Learned estimates of DFT results for possibly hypothetical materials (not simulated directly)

1. BeZnBi in P63/mmc, (10-12) surface: ML-r²SCAN surface energy 0.24 J/m²
2. AgAu3Mo2Te8 in C2, neutral Au vacancy, Au-rich: ML-r²SCAN defect formation energy 0.81 eV
3. F4NbO12Sr4V3 in #6: ML-r²SCAN hole mass 4.5 m_e
4. P63/mmc Pt2Si3(0001) on R-3m KLaO2(0001): ML-r2SCAN+rVV10 (remark: this method failed a lab check) work of separation 0.44 J/m²
5. CoLiSnZr in #216, hydrogen interstitial: ML-r2SCAN with HSE06 band edges (remark: further charges may be stable) transition level above valence band (+1/0) 1.32 eV
6. InRu2Ta in #123: ML-r²SCAN energy of formation -0.37 eV per atom
7. glassy Al–Bi–O–N (21.1 at.% Al, 19.5 at.% Bi, 56.4 at.% O and 3 at.% N): ML-r2SCAN+rVV10 (remark: a learned potential made the glass) formation energy -2.23 eV/atom
8. Fe2B(001)/Sr2Si(010) junction: ML-r2SCAN+rVV10 (remark: this method failed a lab check) work of separation 2.24 J/m²
9. interface of LaAlO3 with NaNbO3, pseudomorphic on SrTiO3(001): an ML model of a dielectric-dependent hybrid + SOC (remark: this method failed a lab check) hole barrier from the first layer into the second 0.10 eV
10. interface between Os and AlN(0001): ML-r2SCAN with HSE06 band edges (remark: this method failed a lab check) electron barrier 3.40 eV
11. AsF6Nb in #139, neutral fluorine vacancy, F-rich conditions: ML-r2SCAN+U defect formation energy 4.16 eV
12. interface between ZrCr2 and SiGe(001): ML-r2SCAN with HSE06 band edges (remark: this method failed a lab check) electron barrier 0.52 eV
13. melt-quenched amorphous hafnium yttrium oxynitride (Hf0.8Y0.2O1.382N0.345): ML-r2SCAN+rVV10 (remark: a learned potential made the glass) density 8.83 g/cm³
14. interface between TiRe and SiGe(001): ML-r²SCAN interface energy 0.41 J/m²
15. O12P2WZr2 in #60, cesium-on-oxygen substitution, under the most favorable growth conditions for the defect: ML-r2SCAN with HSE06 band edges (remark: further charges may be stable) formation energy with Fermi level in mid gap 2.03 eV
16. CdRbS3Tb in #63: ML-r2SCAN and r2SCAN+rVV10 static permittivity 11.2
17. Bi2MgMnO6(10-1) in #15: ML-r2SCAN+U+rVV10 ionization potential 5.45 eV
18. Ga-terminated Ti2GaC(0001)–Pb(001) interface: ML-r2SCAN+rVV10 (remark: this method failed a lab check) work of separation 1.22 J/m²
19. GeHf2O8Ti in #82: ML-r²SCAN electronic permittivity 4.88
20. Li5Na8O9Sb in #67: ML-HSE06 estimated band gap 4.12 eV
21. OsO2(101)–Ir(001) interface: ML-r2SCAN+rVV10 (remark: this method failed a lab check) work of separation 3.18 J/m²
22. Bi4MnPt2V in #6: ML-r2SCAN+rVV10 shear modulus 25.1 GPa
23. 60Ta2O5-19.2GeO2-14.4PbO-6.4TiO2 glass (mol%): ML-r2SCAN with HSE06's shift (remark: a learned potential made the glass; this method failed a lab check) estimated Tauc gap 4.54 eV
24. AuNa2 in #225: ML-r²SCAN bulk modulus 20.9 GPa